A fitted model's guesses

Calculations on a TiS₂ contact to single-layer SnO with ML-r2SCAN+rVV10 yield an unrelaxed work of separation W_sep of 0.25 J m⁻².
Calculations on a Rh(110) contact to single-layer MoTe₂ with ML-r2SCAN+rVV10 yield an unrelaxed work of separation W_sep of 1.76 J m⁻².